Surrogate-model predictions

When I41/amd MoB(001) on Fm-3m TaC(100) is calculated with ML-estimated r2SCAN+rVV10, the work of separation is 4.16 J/m².

We ran ML-estimated r2SCAN+rVV10 on a P-6m2 WC(10-10)/P6<sub>3</sub>/mmc MgMoN<sub>2</sub>(0001) junction (remark: this method failed a lab check: work of separation) and found that its work of separation is 2.62 J/m².